Rough figures, taken from calculations and perturbed at random.

If approximate r2SCAN+rVV10 with HSE06 band edges is used for a ZrS3/PtTeSe heterobilayer, the resulting CBO (top layer − the bottom layer) is about -0.20 eV.
The short answer is that the approximate r2SCAN+rVV10 with HSE06 band edges CBO (top layer − the bottom layer) for an antimonene/BiOBr heterobilayer (remark: unreliable, as it has next to no gap) is about 1.1 eV.
This section concerns an orthorhombic GeSe (001)/monoclinic AlNbO4 (20-1) heterostructure, whose CBO (film − the substrate) in approximate r2SCAN+rVV10 with HSE06 band edges is -0.6 eV.
With the approximate r²SCAN functional, the pair binding energy (energy released on pairing) for (Va_Ge–H_i)^{3-} formed from Va_Ge^{4-} + H_i^{+} for a complex of hydrogen at an interstitial site and a vacant germanium site in quartz-type germania (remark: v_Ge–H_i(-3) may not be converged; v_Ge–H_i can rearrange into a lower defect; v_Ge(-4) may not be converged; v_Ge can rearrange into a lower defect) works out to about 4.1 eV.
Approximate r²SCAN predicts the highest saddle-point energy for solute jumps for Al migration by the vacancy mechanism in W (Im-3m, bcc, on W's site, paired with a vacancy of W) to be 0.17 eV.
With approximate HSE06, the highest saddle-point energy for solute jumps for vacancy-assisted diffusion of substitutional zirconium on scandium sites in Sc2O3 (scandia) (Ia-3, bixbyite, -2 charge state) is about 3.10 eV.
